Surrogate-model predictions

InSe(0001) (P6_3/mmc) on a hexagonal Al5C3N(0001) substrate by surrogate r²SCAN+rVV10 → work of separation 0.3 J/m²
B20 PdGa(110) on a Chevrel-phase Mo3Te4(10-11) substrate by surrogate r²SCAN+rVV10 → work of separation 1.5 J/m²
hexagonal NbSe2(0001) on a fcc Ag(110) substrate by surrogate r²SCAN+rVV10 → work of separation 1.24 J/m²
hexagonal MoC(11-20) on an orthorhombic FeAl3Si2(100) substrate by surrogate r²SCAN+rVV10 → work of separation 3.59 J/m²
rhombohedral MgPSe3(0001) on a stannite Cu2CdGeTe4(103) substrate by surrogate r²SCAN+rVV10 → work of separation 0.19 J/m²
P42/mnm V8N(100) on Pnnm PtGe2(110) by surrogate r²SCAN+rVV10 → work of separation 4.44 J/m²
tetragonal SnO2(100) on a cubic BaZrO3(100) substrate by surrogate r²SCAN+rVV10 → work of separation 0.82 J/m²
monoclinic Ir4Si5(001) on a trigonal Ac2O3(01-11) substrate by surrogate r²SCAN+rVV10 (remark: this method failed a lab check: work of separation) → work of separation 1.47 J/m²
orthorhombic FeAl6(100) on an orthorhombic YF3(010) substrate by surrogate r²SCAN+rVV10 (remark: this method failed a lab check: work of separation) → work of separation 0.62 J/m²
orthorhombic InI(111) on a fluorite CaF2(111) substrate by surrogate r²SCAN+rVV10 → work of separation 0.26 J/m²
tetragonal SrNb4O6(001) on a tetragonal ZrAl3(001) substrate by surrogate r²SCAN+rVV10 → work of separation 1.9 J/m²
tetragonal YSi2(103) on a tetragonal NbAs(103) substrate by surrogate r²SCAN+rVV10 → work of separation 1.52 J/m²
orthorhombic GeS(100) on a hexagonal LaBr3(11-20) substrate by surrogate r²SCAN+rVV10 → work of separation 0.24 J/m²
Cd(0001) on IrO2(100) (rutile structure) by surrogate r²SCAN+rVV10 (remark: this method has passed no lab check, and failed one on pairs that react) → work of separation 1.81 J/m²
P-3m1 ZrSe2(0001) on P63/mmc WSe2(0001) by surrogate r²SCAN+rVV10 → work of separation 0.3 J/m²
Fm-3m PtSn2(111) on Im-3m Na(110) by surrogate r²SCAN+rVV10 → work of separation 1.25 J/m²
Cmc21 SrBi2Ta2O9(100) on R-3m SmSI(0001) by surrogate r²SCAN+rVV10 → work of separation 0.27 J/m²
hcp Tl(10-11) on a hexagonal NbN(10-10) substrate by surrogate r²SCAN+rVV10 → work of separation 1.01 J/m²
fluorite-type PrH2(111) on a trigonal Ta2C(10-10) substrate by surrogate r²SCAN+rVV10 → work of separation 2.95 J/m²
cubic perovskite-structured SrVO3(110)–Pb(111) interface by surrogate r²SCAN+rVV10 (remark: this method has passed no lab check, and failed one on pairs that react) → work of separation 0.51 J/m²
Li(110) on LaAlO3(11−20) (rhombohedral perovskite structure) by surrogate r²SCAN+rVV10 (remark: this method failed a lab check: a work of adhesion's change between two substrates) → work of separation 1.31 J/m²
bcc Cs(110) on a trigonal MgCl2(0001) substrate by surrogate r²SCAN+rVV10 (remark: this method failed a lab check: work of separation) → work of separation 0.3 J/m²
tetragonal CuAl2(110) on a tetragonal PdHg(110) substrate by surrogate r²SCAN+rVV10 → work of separation 2.49 J/m²
AlB2-type ThNi2(10-11) on a hcp Er(10-11) substrate by surrogate r²SCAN+rVV10 → work of separation 2.81 J/m²
R-3m Bi3Se4(0001) on Cmcm ZrGe2(021) by surrogate r²SCAN+rVV10 → work of separation 0.91 J/m²
tetragonal MnAl(001) on a hexagonal Pt2Si3(10-10) substrate by surrogate r²SCAN+rVV10 → work of separation 3.05 J/m²
hexagonal WC(10-10) on an orthorhombic Ag2SO4(111) substrate by surrogate r²SCAN+rVV10 (remark: this method failed a lab check: work of separation) → work of separation 1.26 J/m²
P63/mcm Hf5Si3(10-10) on Fm-3m Ag(100) by surrogate r²SCAN+rVV10 → work of separation 2.84 J/m²
cubic BaSnO3(110) on a tetragonal AgAlS2(101) substrate by surrogate r²SCAN+rVV10 → work of separation 1.04 J/m²
rhombohedral AlF3(10-14) on an orthorhombic TlF(001) substrate by surrogate r²SCAN+rVV10 → work of separation 0.38 J/m²
tetragonal ZrS(001) on a cubic ZrIr3(100) substrate by surrogate r²SCAN+rVV10 → work of separation 2.56 J/m²
CrB-type TaB(010) on an orthorhombic ScAlN2(010) [wurtzite (10-10)] substrate by surrogate r²SCAN+rVV10 (remark: this method failed a lab check: work of separation) → work of separation 2.88 J/m²